| Crystal | Symmetry | Theory | Result |
|---|---|---|---|
| Ga₂GeBr₈ | C222₁, No. 20 | ML-r2SCAN+rVV10 | vibrational free energy (600 K) -235 meV/atom |
| KB₃Te₅ | C2/c, No. 15 | ML-r2SCAN | r2SCAN gap without the coupling 1.5 eV |
| Ba₃Sn₃Ge₂As₂S₁₆ | P4/nmm, No. 129 | ML-r2SCAN+rVV10 | formation energy with spin-orbit coupling -0.9 eV/atom |
| Sc₇Co₄Ni₁₇Ge₂₁ | Cmcm, No. 63 | ML-r2SCAN | bulk over shear modulus 1.9 |